Machine-learning estimates, not calculations

Pbcm CaNb2O4(011) on Pmc21 ScAlN2(110) [wurtzite (10-10)] by ML-r²SCAN+rVV10 → interface separation energy 2.35 J/m²
P63/mmc NbSe2(0001) on P63/mmc Ru(10-10) by ML-r²SCAN+rVV10 → interface separation energy 2.18 J/m²
NbC(100) on a TaSi$_{2}$(10$\bar{1}$0) substrate by ML-r²SCAN+rVV10 → interface separation energy 2.7 J/m²
LaPt$_{2}$(110) on a La$_{2}$Zr$_{2}$O$_{7}$(110) substrate by ML-r²SCAN+rVV10 (remark: this method failed a lab check: work of separation) → interface separation energy 1.22 J/m²
FeAl$_{3}$Si$_{2}$(001) on a Nb$_{3}$Sn(100) substrate by ML-r²SCAN+rVV10 → interface separation energy 3.58 J/m²
TaS$_{3}$(10$\bar{1}$) on a Mo$_{3}$Ge(110) substrate by ML-r²SCAN+rVV10 → interface separation energy 2.33 J/m²
Co$_{2}$Si(001) on a V$_{3}$Si(100) substrate by ML-r²SCAN+rVV10 → interface separation energy 4.43 J/m²
Si$_{3}$Ge(112) [diamond structure (110)] on a Ca$_{3}$SiO(100) substrate by ML-r²SCAN+rVV10 → interface separation energy 1.71 J/m²